Machine-learning estimates for real and hypothetical materials.

ML-r2SCAN+U predicts that the (10-14) face of Ni3O6W [#148] (from the bulk band edges) has an ionization potential (IP) of 6.9 eV.
ML-r2SCAN+rVV10 gives Re(0001) on Y2O3(110) (bixbyite type) (remark: this method failed a lab check) a work of separation of 1.5 J/m^2.
ML-r2SCAN+rVV10 gives Ag2Cd3Al [P63/mmc] an elastic shear modulus of 30 GPa.
ML-r2SCAN gives CuO4Sr2 [#2] (calculated at 300 K) a phonon thermal conductivity of the isotopically pure crystal of 4 W/m·K.
ML-r2SCAN+rVV10 with HSE06 band edges predicts that a magnesium substitutional on cadmium in Al2CdInSb3Te [#31] (remark: further charges may be stable) has a transition level ε(+1/0) measured from the VBM of 0.0 eV.
ML-r2SCAN gives Pr2Pt3Ti [#166] an enthalpy of formation of -1.1 eV atom⁻¹.
ML-r2SCAN+rVV10 gives the (100) surface of Y2TiSnO6 [Ima2] a surface energy σ of 1.0 J/m^2.
ML-r2SCAN gives Al3Ga6NiPd2 [#115] an electron-phonon resistivity at 300 K of 13 μΩ cm.